{"compound": "tetragonal Zr2Cu2Al", "space_group": "I4/mmm", "method": "ML-GGA-PBEsol", "incompressibility [GPa]": 128}
{"compound": "tetragonal MgSnAs2", "space_group": "P-4m2", "method": "ML-r2SCAN+rVV10", "incompressibility [GPa]": 56}
{"compound": "Al4Ti3O12", "space_group": "P1", "method": "ML-r2SCAN meta-GGA", "incompressibility [GPa]": 211}
{"compound": "monoclinic VSI", "space_group": "C2/m", "method": "ML-r2SCAN+U+rVV10", "incompressibility [GPa]": 30}
{"compound": "tetragonal La2Pd3Al4Ge", "space_group": "P-4m2", "method": "ML-r2SCAN meta-GGA", "incompressibility [GPa]": 100}
{"compound": "monoclinic Ag4FeSi2O7", "space_group": "Cc", "method": "ML-r2SCAN+U", "incompressibility [GPa]": 95}
{"compound": "tetragonal Nb4NiGe2", "space_group": "I4/mcm", "method": "ML-r2SCAN meta-GGA", "incompressibility [GPa]": 190}
{"compound": "CsTa2MoS6", "space_group": "P63/mcm", "method": "ML-r2SCAN meta-GGA", "incompressibility [GPa]": 40}
{"compound": "tetragonal Sc5Tl6", "space_group": "I4/mmm", "method": "ML-r2SCAN meta-GGA", "incompressibility [GPa]": 66}
{"compound": "monoclinic cobalt(II,III) oxide", "space_group": "C2/m", "method": "ML-r2SCAN+U", "incompressibility [GPa]": 177}
{"compound": "orthorhombic zirconium triiodide", "space_group": "Pmmn", "method": "ML-r2SCAN+rVV10", "incompressibility [GPa]": 17}
{"compound": "monoclinic In17CO6N10", "space_group": "C2/m", "method": "ML-GGA-PBEsol", "incompressibility [GPa]": 137}
{"compound": "orthorhombic Ba3LaO4", "space_group": "Pmn2_1", "method": "ML-r2SCAN meta-GGA", "incompressibility [GPa]": 52}
{"compound": "ZnAuF3", "space_group": "Pbca", "method": "ML-r2SCAN meta-GGA", "incompressibility [GPa]": 71}
{"compound": "SrAgSb2", "space_group": "Pnma", "method": "ML-r2SCAN+rVV10", "incompressibility [GPa]": 46}
{"compound": "trigonal Fr2TiF5", "space_group": "P3", "method": "ML-r2SCAN+U+rVV10", "incompressibility [GPa]": 27}
{"compound": "tetragonal ZrCoRh2", "space_group": "P4/mmm", "method": "ML-GGA-PBEsol", "incompressibility [GPa]": 223}
{"compound": "hexagonal Hf3Zr3MnSn2", "space_group": "P-62m", "method": "ML-r2SCAN meta-GGA", "incompressibility [GPa]": 107}
{"compound": "triclinic AgMn(IO3)4", "space_group": "P-1", "method": "ML-r2SCAN+rVV10", "incompressibility [GPa]": 37}
{"compound": "triclinic Er10Mo6PdS22", "space_group": "P-1", "method": "ML-r2SCAN meta-GGA", "incompressibility [GPa]": 80}
{"compound": "ZrNb5", "space_group": "I4/mcm", "method": "ML-r2SCAN+rVV10", "incompressibility [GPa]": 156}
{"compound": "tetragonal TlGaO4", "space_group": "I4_1md", "method": "ML-r2SCAN+U", "incompressibility [GPa]": 161}
{"compound": "Cu8Ga7OsO16", "space_group": "P1", "method": "ML-r2SCAN meta-GGA", "incompressibility [GPa]": 101}
{"compound": "triclinic LiMgZnCu2Cl7", "space_group": "P1", "method": "ML-r2SCAN meta-GGA", "incompressibility [GPa]": 21}
{"compound": "tetragonal magnesium arsenate", "space_group": "I-4", "method": "ML-r2SCAN meta-GGA", "incompressibility [GPa]": 89}
{"compound": "cubic BaCu", "space_group": "Pm-3m", "method": "ML-r2SCAN meta-GGA", "incompressibility [GPa]": 25}
{"compound": "monoclinic C7H5O2I", "space_group": "P2_1", "method": "ML-r2SCAN+rVV10", "incompressibility [GPa]": 13}
{"compound": "monoclinic CsVO(As2O7)", "space_group": "P2_1/c", "method": "ML-r2SCAN meta-GGA", "incompressibility [GPa]": 26}
{"compound": "monoclinic Mg2GaPd6Pt2", "space_group": "C2/m", "method": "ML-r2SCAN meta-GGA", "incompressibility [GPa]": 156}
{"compound": "orthorhombic KInSb4", "space_group": "Pnma", "method": "ML-r2SCAN+rVV10", "incompressibility [GPa]": 25}
{"compound": "Sr2MoF8", "space_group": "Imm2", "method": "ML-r2SCAN meta-GGA", "incompressibility [GPa]": 62}
{"compound": "cubic PdSeS", "space_group": "P2_13", "method": "ML-r2SCAN meta-GGA", "incompressibility [GPa]": 84}